amorphous Si₂₄.₁Y₁₂.₅B₃.₆O₃₄.₇N₂₅.₁ by ML-r2SCAN+rVV10 (remark: a learned potential made the glass) => mass density (ρ) 3.57 g/cm3
amorphous (Zr₀.₄₆Hf₀.₁₉Ti₀.₂Ge₀.₁₅)O₂ by ML-r2SCAN+rVV10 (remark: a learned potential made the glass) => mass density (ρ) 5.81 g/cm3
amorphous Si₃₃.₁Ca₅O₄₃.₃N₁₈.₆ by ML-r2SCAN+rVV10 (remark: a learned potential made the glass) => mass density (ρ) 2.62 g/cm3
amorphous iron-tungsten-titanium (83 at.% Fe, 11 at.% W and 6 at.% Ti) by ML-r2SCAN meta-GGA (remark: a learned potential made the glass) => mass density (ρ) 9.12 g/cm3
amorphous Pb81W14In5 oxide by ML-r2SCAN+rVV10 (remark: a learned potential made the glass) => mass density (ρ) 7.97 g/cm3
amorphous silver-arsenic-selenium (23 at.% Ag, 5 at.% As and 72 at.% Se) by ML-r2SCAN+rVV10 (remark: a learned potential made the glass) => mass density (ρ) 5.60 g/cm3
amorphous silicon-antimony-tellurium (19 at.% Si, 8 at.% Sb and 73 at.% Te) by ML-r2SCAN+rVV10 (remark: a learned potential made the glass) => mass density (ρ) 4.98 g/cm3
amorphous Zr67Cu17B16 by ML-r2SCAN meta-GGA (remark: a learned potential made the glass) => mass density (ρ) 6.61 g/cm3